Surrogate-model predictions

We ran ML-predicted r²SCAN+rVV10 on the Fm-3m LiBr (100)/P21/c ZnAs2 (100) interface and found that its work of separation is 0.31 J/m².
We ran ML-predicted r²SCAN+rVV10 on NiAl(110) on BiOCl(001) (matlockite structure) (remark: this method failed a lab check: a work of adhesion's change between two substrates) and found that its work of separation is 0.28 J/m².
We ran ML-predicted r²SCAN+rVV10 on the P42/mnm RuO2 (100)/C2/m In2Ge2O7 (010) interface (remark: this method failed a lab check: work of separation) and found that its work of separation is 1.04 J/m².
We ran ML-predicted r²SCAN+rVV10 on the P6/mmm YB2 (10-11)/Cmmm CdUO4 (010) interface (remark: this method failed a lab check: work of separation) and found that its work of separation is 2.25 J/m².
We ran ML-predicted r²SCAN+rVV10 on the I4/mcm Ta2Ni (101)/P4/mmm TiAl (101) interface and found that its work of separation is 4.2 J/m².
We ran ML-predicted r²SCAN+rVV10 on the I-42m V3S (110)/P63/mmc Be (0001) interface and found that its work of separation is 2.99 J/m².
We ran ML-predicted r²SCAN+rVV10 on the Pnnm OsSb2 (110)/Pnma YScO3 (100) interface and found that its work of separation is 0.69 J/m².
We ran ML-predicted r²SCAN+rVV10 on Re(0001) on Ta2O5(100) (B-type pentoxide structure) (remark: this method failed a lab check: a work of adhesion's change between two substrates) and found that its work of separation is 1.3 J/m².
When the Pnnm NiSb2 (010)/P41212 SiO2 (001) interface is calculated with ML-predicted r²SCAN+rVV10 (remark: this method failed a lab check: work of separation), the work of separation is 0.95 J/m².
We ran ML-predicted r²SCAN+rVV10 on Al(001) on YPO4(100) (zircon structure) (remark: this method failed a lab check: a work of adhesion's change between two substrates) and found that its work of separation is 0.77 J/m².
We ran ML-predicted r²SCAN+rVV10 on the P63/mmc Ti (0001)/Im-3m Na (100) interface and found that its work of separation is 1.18 J/m².
When Cmmm Ta5B6(010) on Fm-3m PtIn2(111) is calculated with ML-predicted r²SCAN+rVV10, the work of separation is 2.79 J/m².
When Pbcn V2C(010) on P6222 TaGe2(0001) is calculated with ML-predicted r²SCAN+rVV10, the work of separation is 4.18 J/m².
When the Pm-3m SmRh (110)/Fm-3m K2PtCl6 (110) interface is calculated with ML-predicted r²SCAN+rVV10 (remark: this method failed a lab check: work of separation), the work of separation is 1.69 J/m².
When the P6/mmm TaB2 (10-12)/Cmcm ZrGe2 (010) interface is calculated with ML-predicted r²SCAN+rVV10, the work of separation is 3.35 J/m².
When NiAl(110) on Sb2O3(100) (valentinite structure) is calculated with ML-predicted r²SCAN+rVV10 (remark: this method failed a lab check: a work of adhesion's change between two substrates), the work of separation is 0.39 J/m².